In place of calculations or measurements, all entries below give a machine-learned model's estimate of what the named method would yield. Some random noise has been added.

Checked the estimated HSE06 neutral complex binding energy for Co on the Ge sublattice directly beside interstitial Hf in SiGe and got about 2.31 eV.
The estimated r2SCAN result for the interfacial work of separation of the Ir(111)/wurtzite-type GaN(10-10) interface with a sheet density of 9.1e14 Mn atoms per cm² (remark: not checked against measurements) is 2.75 J/m².
In this work, the relaxed separation work for Ag(001) deposited over 0.85 ML of F on HfGeO4(001) (scheelite structure) (remark: not checked against measurements) at the estimated r2SCAN level is 0.7 J/m2.
According to estimated r2SCAN, the relaxed separation work (lower of the values for leaving the impurity on the film or on the substrate) for a film of Ca(111) on Al-ended Ti2AlC(0001) (211 MAX structure) with 5.2e14 H atoms per square centimetre at the interface (remark: not checked against measurements) equals 1.43 J/m².
With estimated HSE06, the pairing energy (isolated neutral defects minus neutral pair, positive if bound) for one B atom in place of a host Ge atom and Ag at a site normally held by Si side by side in SiGe (F-43m) is 0.5 eV.
For an overlayer of Re(0001) on rock salt-type TiC(110) with 1/4 ML of B at the buried interface (remark: not checked against measurements), the estimated r2SCAN relaxed work of adhesion is 4.3 J/m2.
With the estimated HSE06 functional, the full dissociation energy (cost of separating the cluster into a vacancy and individual dopants, all neutral) for a vacancy whose nearest neighbours include one Te and two Sb in silicon works out to 6.04 eV.
Method: estimated r2SCAN+rVV10; property: relaxed separation work; structure: a layer of Ru(0001) on a substrate of rutile-type RuO2(110) with an amount of Al equivalent to 0.30 ML sandwiched between them (remark: this method has passed no lab check, and failed one on pairs that react); value: about 1.6 J/m².
We consider In(101) bonded to VSi-ended A15-type V3Si(001) with a sheet density of 1.1e15 N atoms per cm² in between (remark: not checked against measurements), for which the estimated r2SCAN relaxed separation work (lower of the values for leaving the impurity on the film or on the substrate) is 0.6 J/m².
For the total binding energy (fully separated minus clustered, neutral charge states throughout) of a vacancy whose nearest neighbours include two B and two Zn in silicon, estimated HSE06 yields 4.61 eV.
Estimated pairing energy (isolated neutral defects minus neutral pair, positive if bound) for one Y atom in place of a host Al atom with a vacancy left by a missing Al atom as its nearest neighbour in α-Al2O3 (estimated HSE06): 0.10 eV.
For O at an interstitial site at an interface site in the Li (bcc)/Si(111) stack (remark: an idealized interface), the dopant segregation energy expected from estimated r2SCAN is about -2.28 eV.
Turning to substitutional Y on the Sn site adjacent to Ta at an interstitial site in SnO, the estimated HSE06 pair stabilization energy (energy saved by combining two neutral defects into a neutral complex) amounts to 0.5 eV.
